Estimates for ideal, clean interfaces

Ca(001) bonded to fluorite-type BaF2(111) by surrogate r2SCAN+rVV10 (remark: this method failed a lab check: a work of adhesion's change between two substrates) → interfacial cleavage energy 0.7 J/m²
P63/mmc Ti2GaC(0001) on F-43m GaSb(110) by surrogate r2SCAN+rVV10 (remark: this method failed a lab check: work of separation) → work of separation (WoS) 2.8 J/m²
Ce(001) bonded to X2 oxyorthosilicate-type Y2SiO5(001) by surrogate r2SCAN+rVV10 (remark: this method failed a lab check: a work of adhesion's change between two substrates) → interfacial cleavage energy 1.5 J/m²
AgLaOS(001) (P4/nmm)/ZnGa2Se4(001) (I-4) by surrogate r2SCAN+rVV10 → work of separation (WoS) 2 J/m²
P42/nmc HfO2(100) on Immm Sr2PdO3(001) by surrogate r2SCAN+rVV10 → work of separation (WoS) 1.8 J/m²
Fm-3m Cu(100) on P42/mnm RuO2(100) by surrogate r2SCAN+rVV10 → work of separation (WoS) 2 J/m²
Cmcm ScGe(111) on P42/mnm IrO2(100) by surrogate r2SCAN+rVV10 → work of separation (WoS) 4.6 J/m²
ZnSe(110) (F-43m)/RbHoO2(10-11) (R-3m) by surrogate r2SCAN+rVV10 → work of separation (WoS) 0.7 J/m²
HfRu(110) (Pm-3m)/RuSi(100) (P213) by surrogate r2SCAN+rVV10 (remark: this method failed a lab check: work of separation) → work of separation (WoS) 4.4 J/m²
LaZn(110) (Pm-3m)/NiAl(110) (Pm-3m) by surrogate r2SCAN+rVV10 → work of separation (WoS) 2.3 J/m²
MnPt(101) (P4/mmm)/BaMoO3(100) (Pm-3m) by surrogate r2SCAN+rVV10 → work of separation (WoS) 2.2 J/m²
TiAl(101) on NbSi2(11−21) (C40 structure) by surrogate r2SCAN+rVV10 (remark: this method has passed no lab check, and failed one on pairs that react) → interfacial cleavage energy 3.6 J/m²
Pt3Sn(111) bonded to wurtzite-type ZnO(11−20) by surrogate r2SCAN+rVV10 (remark: this method failed a lab check: a work of adhesion's change between two substrates) → interfacial cleavage energy 1.5 J/m²
PrPt2(100) (Fd-3m)/Ca(110) (Fm-3m) by surrogate r2SCAN+rVV10 → work of separation (WoS) 2.5 J/m²
YRh2(111) (Fd-3m)/Bi2Te3(0001) (R-3m) by surrogate r2SCAN+rVV10 (remark: this method failed a lab check: work of separation) → work of separation (WoS) 2 J/m²
LaMg3(100) (Fm-3m)/Cs2PbCl6(100) (Fm-3m) by surrogate r2SCAN+rVV10 (remark: this method failed a lab check: work of separation) → work of separation (WoS) 2 J/m²
Pm-3m Ti3AlC(100) on F-43m ZnTe(100) by surrogate r2SCAN+rVV10 (remark: this method failed a lab check: work of separation) → work of separation (WoS) 1.8 J/m²
CaO(100) (Fm-3m)/K2PdCl4(001) (P4/mmm) by surrogate r2SCAN+rVV10 → work of separation (WoS) 0.4 J/m²
AlAs(100) (F-43m)/Th2N2Te(102) (I4/mmm) by surrogate r2SCAN+rVV10 → work of separation (WoS) 1.3 J/m²
Fm-3m ThN(100) on Pm-3m YAg(111) by surrogate r2SCAN+rVV10 → work of separation (WoS) 1.9 J/m²
SrAgP(0001) (P63/mmc)/SrSe(100) (Fm-3m) by surrogate r2SCAN+rVV10 → work of separation (WoS) 0.5 J/m²
Pnma PbCl2(101) on P63/mmc Sc2O2S(0001) by surrogate r2SCAN+rVV10 → work of separation (WoS) 0.4 J/m²
ZrRh3(110) (Pm-3m)/NaYS2(10-14) (R-3m) by surrogate r2SCAN+rVV10 (remark: this method failed a lab check: work of separation) → work of separation (WoS) 2 J/m²
Ru(0001) on Si-ended CoSi(111) (FeSi structure) by surrogate r2SCAN+rVV10 (remark: this method has passed no lab check, and failed one on pairs that react) → interfacial cleavage energy 4.4 J/m²